Estimated by a model fitted to DFT

Compound	Theory	Remark	Ideal work of separation (W_sep) [J m-2]
silicon(111)/Na2HgO2(001) interface	ML-estimated r2SCAN+rVV10	-	1.82
TaNi3(001)/SrAu2O4(110) interface	ML-estimated r2SCAN+rVV10	this method failed a lab check: work of separation	3.85
Cmcm SnSe(010) on Pa-3 PtAs2(100)	ML-estimated r2SCAN+rVV10	-	0.76
aluminum(100)/Ni2In3(01-11) interface	ML-estimated r2SCAN+rVV10	-	1.84
Ti5Se4(100)/LaZn5(0001) interface	ML-estimated r2SCAN+rVV10	-	1.28
cadmium telluride (110)/cuprous chromite (1-102) interface	ML-estimated r2SCAN+rVV10	-	0.49
NbGa3(112)/magnesium fluoride (100) interface	ML-estimated r2SCAN+rVV10	this method failed a lab check: work of separation	0.38
rubidium tetrafluoroaluminate (100)/monoclinic bismuth vanadate (11-1) interface	ML-estimated r2SCAN+rVV10	-	0.57
copper germanide (001)/Ti2GaC(0001) interface	ML-estimated r2SCAN+rVV10	-	4.09
potassium tantalate (100)/orthorhombic strontium zirconate (101) interface	ML-estimated r2SCAN+rVV10	-	1.24
P6/mmm YB2(10-11) on Pnma Sr2Si(001)	ML-estimated r2SCAN+rVV10	this method failed a lab check: work of separation	1.28
Pd4Se(100)/Pd3B(001) interface	ML-estimated r2SCAN+rVV10	-	3.3
monoclinic alumina(100)/magnesium sulfide (100) interface	ML-estimated r2SCAN+rVV10	-	0.35
P63/mmc Zr(10-11) on I4/mmm In(110)	ML-estimated r2SCAN+rVV10	-	2.67
bcc tungsten(110)/SrZn2P2(0001) interface	ML-estimated r2SCAN+rVV10	this method failed a lab check: work of separation	2.45
triiron aluminide (100)/YPd3(111) interface	ML-estimated r2SCAN+rVV10	-	2.91